# ML estimates for real and hypothetical materials (not calculations)

With ML-r2SCAN+rVV10, we obtain for LaIr₂Sb (R3̄m) a bare intraband plasma frequency ħω_p of 3.87 eV.
With ML-DFT (r2SCAN), we obtain for Ni₃Pt₄In₂ (C2/m) a relative change in magnetic moment per unit volumetric strain, (dM/M)/(dV/V) of 2.03.
With ML-DFT (r2SCAN), we obtain for Sr₃DyMg₇Ga₆Ag₄ (C2/m) a stiffness coefficient c12 of 32 GPa.
With ML-DFT (r2SCAN), we obtain for Ag4Ga (Fdd2) an imaginary relative permittivity (2nk) at 633 nm of 17.9.
With ML-DFT (r2SCAN), we obtain for Yb₃SnO (Pm3̄m) a lowest plasmon energy ħω_pl of 12.5 eV.
With ML-DFT (r2SCAN), we obtain for TaNi₂Pt (Cmcm) a volume of 13.3 Å^3/atom.
With ML-DFT (r2SCAN), we obtain for NiMoO4 (P-1) a magnetic transition temperature from mean-field theory (MFT) of 73 K.
Calculations on Ca₂Ge₃O₈ (C2/m) with ML-DFT (r2SCAN) yield an ionic contribution to the dielectric constant of 6.8.